AlGaMgS4 (P4/nbm, #125) by ML-r2SCAN → elastic stiffness C66 25 GPa
Rh4ZnB3 (Pmmm) by ML-r2SCAN → elastic stiffness C66 104 GPa
SnTi2Al9 (P4_2, #77) by ML-r2SCAN → elastic stiffness C66 73 GPa
GaCa2O3 (Immm, #71) by ML-r2SCAN+U → elastic stiffness C66 57 GPa